Machine-learning estimates, not calculations

Calculations on a complex of an extra, interstitial Li atom and an extra, interstitial N atom in monoclinic HfO2 with ML-estimated HSE06 (remark: shallow levels aren't counted) yield a CBM-referenced depth of ε(+2/0) of 3.45 eV.
With ML-HSE06, we obtain for one C atom in place of a host O atom immediately neighbouring I substituting for O in Hf0.5Zr0.5O2 in hafnia's polar orthorhombic form, with Hf and Zr in alternate (001) planes (remark: shallow levels aren't counted) a transition level above valence band (+8/+7) of 0.1 eV.
Calculations on Hf_i carrying total charge 0 in In0.5Ga0.5As, with In and Ga in alternate (001) planes (the real alloy is mostly random) with ML-estimated HSE06 yield a migration barrier of 1.16 eV.
Calculations on As on Te's site next to interstitial Cl in zinc-blende ZnTe with estimated HSE06 yield a pair binding energy for a Fermi level at the valence band's top of 0.64 eV.
With ML-estimated r2SCAN, we obtain for Cu in interstitial configuration in the 0 charge state in zircon, ZrSiO4 a migration energy of 0.17 eV.
With ML-predicted HSE06, we obtain for Re at a site normally held by Ga immediately neighbouring the Hf-on-Ga substitution in β-Ga2O3 (remark: shallow levels aren't counted) a (+3/+2) level measured from the valence band maximum of 2.13 eV.
Calculations on substitutional Cl on the O sublattice next to a H_i interstitial in romarchite (SnO) with ML-HSE06 yield a binding energy (Fermi level at mid-gap) of -0.11 eV.
With ML-estimated HSE06, we obtain for the Sn-on-Mg substitution with substitutional Al on the Mg site as its nearest neighbour in MgO (Fm-3m) a Fermi-level-dependent binding energy at the valence band's top of -0.72 eV.
With ML-estimated HSE06, we obtain for the W_In-Mn_i pair in bixbyite In2O3 a binding energy, neutral complex from neutral partners of 0.64 eV.
Calculations on the Bi_Ge-Li_i complex in germanium with estimated HSE06 yield a binding energy of the pair in charge state 0 of 0.06 eV.
Calculations on Zn substituting for Ga with Cd substituting for Ga as its nearest neighbour in wurtzite GaN with estimated HSE06 (remark: shallow levels aren't counted) yield a location of ε(+1/0) above the valence band edge of 0.08 eV.
With ML-predicted HSE06, we obtain for one Ge atom in an interstitial position next to P at a site normally held by Si in SiGe, ordered as zinc blende (the real alloy is random) a neutral complex dissociation energy of 0.52 eV.
Calculations on the 1NN complex of C occupying one O site with Ga substituting for La in hexagonal La2O3 with ML-estimated HSE06 (remark: shallow levels aren't counted) yield a thermodynamic +2/-1 level above the valence band of 3.28 eV.
With ML-HSE06, we obtain for a single O vacancy in the first coordination shell of Re substituting for Al in α-Al2O3 (R-3c) a binding energy for all-neutral constituents of 1.52 eV.
Calculations on the 0 state of Sn atom at an interstitial site in zinc-blende AlAs with ML-predicted r2SCAN yield a migration enthalpy of 0.87 eV.
Calculations on a nearest-neighbor pair of substitutional Re on the Ga sublattice and Hf at a Ga site in zinc-blende GaAs (F-43m) with ML-estimated HSE06 (remark: shallow levels aren't counted) yield a transition level above valence band (+2/+1) of 0.34 eV.
Calculations on a nearest-neighbor pair of a vacant nitrogen site and tin replacing an aluminum atom in wurtzite AlN with ML-estimated HSE06 (remark: shallow levels aren't counted) yield an energy of the -2/-3 transition above the valence band top of 5.38 eV.
Calculations on Au atom at an interstitial site in the +3 charge state in hafnon, HfSiO4 with estimated HSE06 yield an activation energy for migration of 0.98 eV.
With ML-HSE06, we obtain for a nearest-neighbor pair of a Si_O substitution and a sodium atom occupying a beryllium site in wurtzite BeO (P63mc) a binding energy (positive if they attract) (Fermi level at the conduction band's bottom) of -0.71 eV.
Calculations on B at a Zn site next to a S_O substitution in crystalline InGaZnO4, with Ga and Zn ordered in rows with ML-HSE06 yield a complex binding energy with E_F at the valence band's top of 0.07 eV.
With ML-estimated HSE06, we obtain for a Ca atom occupying a La site paired with a Fe atom at an interstitial site in rhombohedral LaAlO3 (remark: shallow levels aren't counted) a +3/+2 transition level relative to the CBM (downward) of 4.65 eV.
With surrogate r2SCAN, we obtain for Mn interstitial with charge +3 in Si3N4 (P63/m) (β-phase) an activation energy for migration of 0.24 eV.
Calculations on migration of interstitial Sn in Si2N2O (Cmc21) (orthorhombic, charge 0) with estimated r2SCAN yield a kinetic barrier to long-range diffusion of 0.89 eV.
With estimated HSE06, we obtain for the K interstitial immediately neighbouring F substituting for O in alpha-quartz SiO2 (P3221) an association energy for F_O(-1) + K_i(+1) → F_O–K_i(0) of 1.78 eV.
Calculations on Hf on Ge's site next to K on Ge's site in quartz-type GeO2 with ML-estimated HSE06 yield a complex binding energy for total charge -3 of 0.2 eV.
With surrogate HSE06, we obtain for C substituting for O immediately neighbouring one Al atom in place of a host Y atom in cubic Y2O3 (Ia-3) (remark: shallow levels aren't counted) a distance of the +6/+4 level below the conduction band of 3.61 eV.
With estimated r2SCAN, we obtain for the +4 state of Mo_i in Y3Al5O12 (garnet) an activation energy for migration of 1.51 eV.
Calculations on the V_Zr-Na_i complex in monoclinic ZrO2 (P21/c) with estimated HSE06 yield an association energy for v_Zr(-4) + Na_i(+1) → v_Zr–Na_i(-3) of 3.02 eV.
With estimated r2SCAN, we obtain for migration of interstitial W in MoS2 (P63/mmc) (bulk 2H, charge +2) a migration barrier of 1.28 eV.
Calculations on Cr substituting Co and migrating via a Co vacancy in CoSi2 (fluorite-type) with ML-r2SCAN yield an energy barrier for diffusion (excluding formation) of 2.57 eV.
With ML-predicted HSE06, we obtain for the H_i defect directly beside Nb occupying one B site in hexagonal BN a stabilization energy of the pair in Nb_B(0) + H_i(-1) → Nb_B–H_i(-1) of 1.39 eV.
Calculations on a complex of a N_O substitution and a Li_i interstitial in rutile SnO2 with estimated HSE06 (remark: shallow levels aren't counted) yield a +6/+5 thermodynamic level (from VBM) of 0.34 eV.